Surrogate-model predictions

monoclinic HfO2 (P21/c), Be on Hf's site next to Mg on Hf's site
functional: ML-HSE06
binding energy (positive if they attract) (Be_Hf(+1) + Mg_Hf(0) → Be_Hf–Mg_Hf(+1)): 1.31 eV

GaN (gallium mononitride), Ag on the Ga site next to Li on the Ga site
functional: ML-predicted HSE06
binding energy (positive if they attract) (Ag_Ga(-1) + Li_Ga(-1) → Ag_Ga–Li_Ga(-2)): 0.23 eV